ML estimates for materials that may not exist (not calculations)

| Crystal | Space group | Case | Method | Remark | Result |
|---|---|---|---|---|---|
| Ni$_3$FeSi$_4$ | R3, No. 146 | - | ML-DFT (r2SCAN) | - | resistivity ρ at 300 K 36.9 μΩ·cm |
| LiFe$_3$Al$_4$ | I4/mmm, No. 139 | - | ML-DFT (r2SCAN) | - | plasma energy ħω_p 2.75 eV |
| YNbO4 | I41/a | N on O's site | ML-r2SCAN with HSE06 band edges | further charges may be stable | (+/0) CTL above the VBM 1.95 eV |
| cubic NbO (100)/cubic GaP (111)A interface, lattice match 2 | - | - | ML-r2SCAN+rVV10 | this method failed a lab check | work of interfacial separation 2.69 J/m^2 |
| a-As-Se-Sb (27 at.% Se and 19 at.% Sb, balance As) | - | - | ML-r2SCAN+rVV10 | a learned potential made the glass | formation energy per atom 0.03 eV/atom |
| C8H24Cl6N2Re | Fm-3m | - | ML-r2SCAN+rVV10 | - | electron band mass 18.8 m0 |
| P4/mmm BaNb7O9(001) on I41/a SrAu2O4(112) | - | - | ML-r2SCAN+rVV10 with HSE06 band edges | this method failed a lab check | n-type Schottky barrier 1.30 eV |
| Ca$_6$Al$_{17}$Ga$_{11}$Au$_3$ | P1, No. 1 | - | ML-r2SCAN, quasi-harmonic to first order | - | α$_V$/3 at 300 K (r2SCAN) 14.3 ppm/°C |
| a-In-W-Hf-O (cation ratio In:W:Hf = 38:35:27) | - | - | ML-r2SCAN+rVV10 | a learned potential made the glass | formation energy per atom -2.49 eV/atom |
| Na$_7$NpV$_2$P$_2$PdS$_{14}$ | C2/c, No. 15 | P vacancy (Vac$_\text{P}$) diffusion, ion charge: 2, path: the easiest | ML-r2SCAN+rVV10 on a learned potential's paths | - | activation barrier for hopping 1.28 eV |
| TiPtCu | Cmcm, No. 63 | - | ML-DFT (r2SCAN) | - | modulus of elasticity in shear 71 GPa |
| Ba2Li2SbP | P-6m2 | - | ML-r2SCAN+rVV10 | - | B$_0$ 36.3 GPa |
| a-Y-Zr-O (cation ratio Y:Zr = 54:46) | - | - | ML-r2SCAN with HSE06's shift | a learned potential made the glass; this method failed a lab check | predicted band gap energy by the Tauc method 5.25 eV |
| a-Te-Ge-Se (23 at.% Ge and 20 at.% Se, balance Te) | - | - | an ML model of a learned potential | - | mass density 5.01 g cm⁻³ |
| Sr$_2$Rh$_4$Ge$_3$Sb | P-4m2, No. 115 | - | ML-DFT (r2SCAN) | - | formation enthalpy -0.75 eV/atom |
| NH$_4$BH$_4$ | Pma2, No. 28 | N-on-H antisite (N$_\text{H}$) | ML-r2SCAN with HSE06 band edges | further charges may be stable | (+/0) CTL above the VBM 1.69 eV |